Estimates for ideal, clean interfaces

Ti8C5(0001)/Ag(100) junction / ML-estimated r²SCAN+rVV10 / work per unit area to separate the interface into two free surfaces: 3.3 J m⁻²
MoP(10-11)/cubic HfO2(110) junction / ML-estimated r²SCAN+rVV10 (remark: this method failed a lab check: work of separation) / work per unit area to separate the interface into two free surfaces: 1.7 J m⁻²
CrO2(110)/TaB(010) junction / ML-estimated r²SCAN+rVV10 / work per unit area to separate the interface into two free surfaces: 3.8 J m⁻²
HfH2(101)/YH2(110) junction / ML-estimated r²SCAN+rVV10 / work per unit area to separate the interface into two free surfaces: 1.5 J m⁻²
interface between Ir(111) and corundum-type Ga2O3(0001) / ML-estimated r²SCAN+rVV10 (remark: this method failed a lab check: a work of adhesion's change between two substrates) / reversible work per unit area to separate the interface into two free surfaces: 1.2 J m⁻²
Bi2O2Se(112)/SrMg2As2(10-11) junction / ML-estimated r²SCAN+rVV10 / work per unit area to separate the interface into two free surfaces: 0.8 J m⁻²
ε-GaSe(0001)/BaO2(110) junction / ML-estimated r²SCAN+rVV10 / work per unit area to separate the interface into two free surfaces: 0.3 J m⁻²
Fe3Si(110)/IrO2(100) junction / ML-estimated r²SCAN+rVV10 / work per unit area to separate the interface into two free surfaces: 3.7 J m⁻²